Estimates, from a fitted model

Ca₂Nb₂ZnH₄O₁₀ possesses an ML-estimated refraction index of 1.93.
Parameter used for GeCd3S5 — ML-estimated energy gap: 2.62 eV